Output of a DFT surrogate for possibly hypothetical materials (not first-principles results)

C13H10N2O2 (space group P-1) by ML-r2SCAN+rVV10 and HSE06 → strongest infrared line's intensity 1780 km/mol
BaBAsO5 (space group P3121) by ML-DFT-r2SCAN → strongest infrared line's intensity 1266 km/mol
Ga7InSb8 (space group F-43m) by ML-r2SCAN+rVV10 and r2SCAN → strongest infrared line's intensity 1116 km/mol
Eu2H3I (space group Cmmm) by ML-r2SCAN and HSE06 → strongest infrared line's intensity 3912 km/mol
K24Mo11O45 (space group Pm) by ML-r2SCAN and PBEsol+U → strongest infrared line's intensity 3317 km/mol
Cu4P10Sn (space group R3m) by ML-DFT-r2SCAN → strongest infrared line's intensity 162 km/mol
Ba2BeSb2 (space group Cmc2_1) by ML-r2SCAN+rVV10 and r2SCAN → strongest infrared line's intensity 410 km/mol
Ca3F36K4Ni9Zn4 (space group C2/c) by ML-DFT-r2SCAN → strongest infrared line's intensity 1209 km/mol
B3Na3Sc2Te9 (space group Amm2) by ML-DFT-r2SCAN → strongest infrared line's intensity 1313 km/mol
KBe2(BO3)F2 (space group R32) by ML-DFT-r2SCAN → strongest infrared line's intensity 2351 km/mol
Cr3Mg9Ni3O29P5 (space group I4mm) by ML-r2SCAN+U and HSE06 → strongest infrared line's intensity 4554 km/mol
AuInO4Zn2 (space group R-3m) by ML-r2SCAN and HSE06 → strongest infrared line's intensity 1941 km/mol
CuK5Sb2 (space group R-3m) by ML-r2SCAN+rVV10 and r2SCAN → strongest infrared line's intensity 227 km/mol
SrMgGeO4 (space group Fddd) by ML-DFT-r2SCAN → strongest infrared line's intensity 557 km/mol
Bi4Ni3O8 (space group I4/mmm) by ML-PBEsol+U → strongest infrared line's intensity 3842 km/mol
AuScAs2O7 (space group C2) by ML-DFT-r2SCAN → strongest infrared line's intensity 1726 km/mol
Sc2(SeO4)3 (space group R-3) by ML-DFT-r2SCAN → strongest infrared line's intensity 4143 km/mol
CsK2S24Tl15 (space group C2/m) by ML-DFT-r2SCAN → strongest infrared line's intensity 1955 km/mol
Ba2GeO9P2 (space group C2/c) by ML-r2SCAN+U and HSE06 → strongest infrared line's intensity 1403 km/mol
KMg3In2AgS7 (space group Cmcm) by ML-r2SCAN and PBEsol → strongest infrared line's intensity 812 km/mol
C5H12CuFN2S (space group P-1) by ML-r2SCAN+rVV10 and r2SCAN → strongest infrared line's intensity 644 km/mol
Cu3Li3O16P3Ti4 (space group R3m) by ML-r2SCAN+U and HSE06 → strongest infrared line's intensity 4779 km/mol
Ca2Ge2Li4MgN6 (space group C2/m) by ML-DFT-r2SCAN → strongest infrared line's intensity 1920 km/mol
O3S21Te8Zr4 (space group P-1) by ML-r2SCAN+rVV10 and r2SCAN → strongest infrared line's intensity 3231 km/mol
KLiCdS2 (space group P-1) by ML-r2SCAN+rVV10 and r2SCAN → strongest infrared line's intensity 279 km/mol
Ag3Ga3Ge2SiTe12 (space group P1) by ML-r2SCAN+rVV10 and r2SCAN → strongest infrared line's intensity 395 km/mol
Al2HfO5 (space group P2_1/c) by ML-DFT-r2SCAN → strongest infrared line's intensity 877 km/mol
Ga2NbO8Ta (space group P-1) by ML-DFT-r2SCAN → strongest infrared line's intensity 2473 km/mol
NiPtO3 (space group Pna21) by ML-r2SCAN+U and PBEsol+U → strongest infrared line's intensity 354 km/mol
Ag2O2SSeY2 (space group P4mm) by ML-DFT-r2SCAN → strongest infrared line's intensity 2349 km/mol
lanthanum niobate (space group C2/c) by ML-DFT-r2SCAN → strongest infrared line's intensity 1652 km/mol
C16H12Cl2CoO8 (space group P-1) by ML-r2SCAN+rVV10 and HSE06 → strongest infrared line's intensity 5974 km/mol